Calculated results with some random noise added

approximate HSE06 gives one Cd atom in place of a host In atom in the first coordination shell of a single C atom replacing P in zinc-blende InP (remark: C_P–Cd_In(+2) can rearrange into a lower defect; the host may rearrange around C_P–Cd_In(+2); C_P–Cd_In can rearrange into a lower defect) a transition level above valence band (+2/-1) of 0.14 eV.